# Values estimated by a neural network (not calculations)

Compound & Symmetry & System & Functional & Remark & Result \\
\hline
BiHf3F15 & R-3c & - & ML-DFT-r2SCAN & - & static relative permittivity 11.8 \\
triclinic ordered Rb$_{2}$Te$_{1.5}$S$_{1.5}$ & P1 & - & ML-r2SCAN and r2SCAN+rVV10 & - & static relative permittivity 9.6 \\
triclinic C$_{20}$H$_{24}$F$_{6}$N$_{6}$O$_{2}$Si & P-1 & - & ML-r2SCAN+rVV10 & - & bulk modulus B$_{0}$ 15.5 GPa \\
PdNb2O6 & C2/c & O migration by the vacancy mechanism, charge: -2, path: the easiest & ML-r2SCAN on a learned potential's paths & - & migration barrier 0.80 eV \\
a-Zn$_{25}$Si$_{16.7}$O$_{58.3}$ & - & - & ML-r2SCAN+rVV10 & a learned potential made the glass & Young's modulus E 78 GPa \\
a-Zn$_{14.5}$Sn$_{12.5}$Si$_{6.3}$Ga$_{5.9}$O$_{60.9}$ & - & - & ML-r2SCAN+rVV10 & a learned potential made the glass & Young's modulus E 104 GPa \\
Sr$_{2}$TiO$_{4}$(001) with a CdCN$_{2}$(01-12) overlayer & - & - & ML-r2SCAN+rVV10 & this method failed a lab check & work of separation W$_{sep}$ 0.76 J/m^2 \\
tetragonal CuHg$_{2}$AlS$_{4}$ & I-4 & - & ML-r2SCAN+rVV10 & - & isotope-pure κ$_{ph}$ at T = 300 K, averaged over directions (BTE, r2SCAN) 0.80 W/mK \\
K0.5Na0.5Ta0.5Sb0.5O3/YSc0.5Lu0.5O3 on NdScO3(001) & - & - & an ML model of a dielectric-dependent hybrid+SOC & this method failed a lab check & barrier height for holes going from K$_{0.5}$Na$_{0.5}$Ta$_{0.5}$Sb$_{0.5}$O$_{3}$ to YSc$_{0.5}$Lu$_{0.5}$O$_{3}$ -0.65 eV \\
ThN(100) contact on CuGaTe$_{2}$(110) & - & - & ML-r2SCAN+rVV10 with HSE06 band edges & this method failed a lab check & n-type SBH 0.72 eV \\
triclinic Ag$_{8}$Mg$_{3}$PtAl$_{4}$F$_{28}$ & P1 & - & ML-DFT-r2SCAN & - & predicted band gap 1.58 eV \\
In & I41/amd & dilute Si solute & ML-DFT-r2SCAN & - & solution energy E$_{sol}$ (elemental solute reference) 1.18 eV \\
HfMoC2 & R-3m & (01-18) surface & ML-RPBE & - & ΔE_H (RPBE) -0.22 eV \\
orthorhombic LuIrO$_{4}$ & Cmmm & - & ML-DFT-r2SCAN & - & optical dielectric constant 9.5 \\
monoclinic Ti$_{7}$SnO$_{16}$ & P2 & - & ML-DFT-r2SCAN & - & formation enthalpy -3.14 eV per atom \\
monoclinic Li$_{3}$(AsF$_{6}$)Br$_{2}$ & C2/m & - & ML-DFT-r2SCAN & - & m$_{h}$* 2.48 mₑ \\
amorphous zirconium-hafnium-oxygen-hydrogen (65 at.% Zr, 7 at.% Hf, 4 at.% O and 24 at.% H, mass density 1.809 g cm⁻³) & - & - & ML-r2SCAN+rVV10 & a learned potential made the glass & Young's modulus E 79 GPa \\
orthorhombic FeGa & Cmcm & Ga vacancy migration, path: the easiest & ML-r2SCAN on a learned potential's paths & - & migration barrier 0.33 eV \\
two-layer TaFeTe$_{3}$ & - & - & ML-r2SCAN+rVV10 & this method failed a lab check & ideal work of separation 0.334 J/m^2 \\
Si$_{0.25}$Ge$_{0.6875}$Sn$_{0.0625}$/Ge heterojunction on GaAs(110) & - & - & ML-HSE06+SOC & this method failed a lab check & barrier height for holes going from Si$_{0.25}$Ge$_{0.6875}$Sn$_{0.0625}$ to Ge -0.10 eV \\
monoclinic ordered Cs$_{0.4375}$K$_{0.4375}$Li$_{0.125}$Pb & C2/c & - & ML-DFT-HSE06 & - & predicted band gap 0.81 eV \\
hexagonal C(0001) contact on Ba$_{3}$P$_{2}$O$_{8}$(01-15), fit 2 & - & - & ML-r2SCAN+rVV10 with HSE06 band edges & this method failed a lab check & n-type SBH 4.29 eV \\
cubic PdCu$_{2}$Au & Fm-3m & - & ML-DFT-r2SCAN & - & shear modulus G 45.1 GPa \\
monoclinic Sr$_{6}$B$_{2}$Al$_{4}$O$_{15}$ & P2/c & - & ML-DFT-r2SCAN & - & shear modulus G 51 GPa \\